A fitted model's guesses for known or invented materials (not calculations).

We ran ML-r2SCAN with HSE06's shift on melt-quenched amorphous Ti-Al-B-Ca-O (cation ratio Ti:Al:B:Ca = 42:32:13:13) (remark: a learned potential made the glass; this method failed a lab check) and found that its estimated Tauc optical gap is 4.35 eV.
When melt-quenched amorphous Si₃₄.₉Al₂Ba₁.₆B₁.₂O₂₉N₃₁.₄ is calculated with ML-r2SCAN with HSE06's shift (remark: a learned potential made the glass; this method failed a lab check), the estimated Tauc optical gap is 5.01 eV.
When melt-quenched amorphous Si-Ga-O (cation ratio Si:Ga = 67:33) is calculated with ML-r2SCAN with HSE06's shift (remark: a learned potential made the glass; this method failed a lab check), the estimated Tauc optical gap is 4.99 eV.
When amorphous Mo50Zr40Mg10 oxide is calculated with ML-r2SCAN with HSE06's shift (remark: a learned potential made the glass; this method failed a lab check), the estimated Tauc optical gap is 4.07 eV.
When melt-quenched amorphous Si₂₃.₃Al₇.₉B₆.₄O₅₁.₂N₁₁.₂ is calculated with ML-r2SCAN with HSE06's shift (remark: a learned potential made the glass; this method failed a lab check), the estimated Tauc optical gap is 5.96 eV.
When melt-quenched amorphous Hf₂₉.₅Si₆.₅O₄₈N₁₆ is calculated with ML-r2SCAN with HSE06's shift (remark: a learned potential made the glass; this method failed a lab check), the estimated Tauc optical gap is 4.01 eV.
We ran ML-r2SCAN with HSE06's shift on melt-quenched amorphous Ta-La-Si-O (cation ratio Ta:La:Si = 54:34:12) (remark: a learned potential made the glass; this method failed a lab check) and found that its estimated Tauc optical gap is 5.02 eV.
We ran ML-r2SCAN with HSE06's shift on amorphous B94Sc6 oxide (remark: a learned potential made the glass; this method failed a lab check) and found that its estimated Tauc optical gap is 7.17 eV.
When amorphous W40Hf38Si22 oxide is calculated with ML-r2SCAN with HSE06's shift (remark: a learned potential made the glass; this method failed a lab check), the estimated Tauc optical gap is 4.29 eV.
We ran ML-r2SCAN with HSE06's shift on melt-quenched amorphous (Zr₀.₅₅Ti₀.₂₂Si₀.₁₈Hf₀.₀₅)O₂ (remark: a learned potential made the glass; this method failed a lab check) and found that its estimated Tauc optical gap is 4.47 eV.
We ran ML-r2SCAN with HSE06's shift on melt-quenched amorphous Hf-Ba-Nb-O (cation ratio Hf:Ba:Nb = 48:27:25) (remark: a learned potential made the glass; this method failed a lab check) and found that its estimated Tauc optical gap is 4.74 eV.
We ran ML-r2SCAN with HSE06's shift on melt-quenched amorphous arsenic-tellurium-sulfur (5 at.% As, 68 at.% Te and 27 at.% S) (remark: a learned potential made the glass; this method failed a lab check) and found that its estimated Tauc optical gap is 0.59 eV.
We ran ML-r2SCAN with HSE06's shift on melt-quenched amorphous (Al₀.₈₄Y₀.₀₈B₀.₀₈)₂O₃ (remark: a learned potential made the glass; this method failed a lab check) and found that its estimated Tauc optical gap is 5.89 eV.
When melt-quenched amorphous (Zr₀.₆Ti₀.₂₆Hf₀.₁₄)O₂ is calculated with ML-r2SCAN with HSE06's shift (remark: a learned potential made the glass; this method failed a lab check), the estimated Tauc optical gap is 4.38 eV.
We ran ML-r2SCAN with HSE06's shift on melt-quenched amorphous indium-antimony-selenium (7 at.% In, 39 at.% Sb and 54 at.% Se) (remark: a learned potential made the glass; this method failed a lab check) and found that its estimated Tauc optical gap is 1.22 eV.
When melt-quenched amorphous arsenic-tellurium-selenium (22 at.% As, 35 at.% Te and 43 at.% Se) is calculated with ML-r2SCAN with HSE06's shift (remark: a learned potential made the glass; this method failed a lab check), the estimated Tauc optical gap is 0.93 eV.